Properties predicted by machine learning (not calculations)

Calculations on V_O (q = 0) in LiBaMg4Cr4Si5O20(AsO4) [I-4c2, tetragonal] (O-rich conditions) with ML-r2SCAN+U yield a ΔEf of 3.04 eV.

With ML-r2SCAN, we obtain for EuSn11 [I41/amd, tetragonal] an estimated VBM–CBM gap of 0.00 eV.

With ML-r2SCAN, we obtain for CaMg3Ga4(115) surface [P4/mmm, tetragonal] a workfunction of 3.68 eV.

With ML-r2SCAN+rVV10, we obtain for ML SnS2 contacted by NiTe2 a rigid work of separation of 0.28 J/m².

Calculations on NiRhAs2 [Cmcm, orthorhombic] with ML-r2SCAN yield an estimated VBM–CBM gap of 0.00 eV.

With ML-r2SCAN+rVV10 with HSE06 band edges, we obtain for the P42/nmc HfO2(001)/P-3m1 MgI2(0001) interface a valence band offset of HfO2 with respect to MgI2 of -2.14 eV.

With ML-r2SCAN+rVV10, we obtain for C2/c BiVO4(010) with a Pm-3m AuZn(110) overlayer (remark: this method failed a lab check) a work per unit area to separate the interface into two free surfaces of 0.79 J/m².

Calculations on P4/mmm MnIr(110) on Pnma BaCu2S2(100) with ML-r2SCAN+rVV10 (remark: this method failed a lab check) yield a work per unit area to separate the interface into two free surfaces of 2.70 J/m².

Calculations on In0.5Ga0.5As/ZnSe on InP(001) with ML-HSE06+SOC (remark: this method failed a lab check) yield a conduction band offset of ZnSe with respect to In0.5Ga0.5As of 0.56 eV.

With ML-r2SCAN+rVV10, we obtain for bilayer TcTe2 (remark: this method failed a lab check) an energy per unit area required to separate the layers of 0.329 J/m².

Calculations on Li_Be in BeZn3Te4 [I-42m, tetragonal] with ML-HSE06 (remark: further charges may be stable) yield a (0/−1) thermodynamic transition level above the valence band edge of 0.05 eV.

With ML-r2SCAN+rVV10, we obtain for amorphous silver-selenium-sulfur (42 at.% Ag, 49 at.% Se and 9 at.% S) (remark: a learned potential made the glass) a dens. of 6.51 g/cm^3.

Calculations on ML SnS contacted by Sb(01-12) with ML-r2SCAN+rVV10 with HSE06 band edges (remark: this method failed a lab check) yield a Schottky barrier Φn of 1.06 eV.

With ML-r2SCAN+rVV10 with HSE06 band edges, we obtain for Fm-3m Pt(100) on a R-3m GaGeTe(0001) substrate (remark: this method failed a lab check) a Schottky barrier Φn of 0.56 eV.

Calculations on the Ta(110)/NbN(001) (rock salt structure) interface with ML-r2SCAN+rVV10 (remark: this method failed a lab check) yield a reversible work per unit area to separate the interface into two free surfaces of 3.40 J/m².

With ML-r2SCAN+rVV10, we obtain for P63/mmc Ta2AlC(0001) with a Pm-3m MgAg(110) overlayer (remark: this method failed a lab check) a work per unit area to separate the interface into two free surfaces of 3.20 J/m².

Calculations on Zr2Nb3Fe7(0001) surface [P-3m1, trigonal] with ML-RPBE yield a surface formation energy of 2.15 J/m².

With ML-r2SCAN, we obtain for Ti4AgPt7Al4 [P4/mmm, tetragonal] an estimated VBM–CBM gap of 0.00 eV.

With ML-r2SCAN, we obtain for the (11-1) surface of KGaS2 [C2/c] a surface formation energy of 0.27 J/m².

With ML-r2SCAN+rVV10, we obtain for amorphous Si-doped B2O3 (21 cation % Si) (remark: a learned potential made the glass) a per-atom formation energy of -2.63 eV/atom.

With ML-r2SCAN+rVV10, we obtain for amorphous Ti41Nb34Zr15Si10 oxide (remark: a learned potential made the glass) a dens. of 4.22 g/cm^3.

Calculations on amorphous gallium-arsenic-tellurium (8 at.% Ga, 7 at.% As and 85 at.% Te) with ML-r2SCAN+D3 (remark: a learned potential made the glass) yield a ΔE_form of 0.05 eV/atom.

Calculations on CdCuAs [P4/nmm, tetragonal] with ML-GW (G0W0 from HSE06) yield an estimated VBM–CBM gap of 0.14 eV.

Calculations on amorphous (Ge0.57Zr0.43)O2 with ML-r2SCAN+rVV10 (remark: a learned potential made the glass) yield a per-atom formation energy of -2.54 eV/atom.